Machine-learning estimates, not calculations

cubic YPt3(100) deposited on hexagonal LaZn5(10-10) was studied in ML-predicted r2SCAN+rVV10, where its work of interfacial separation equals 4.3 J/m^2.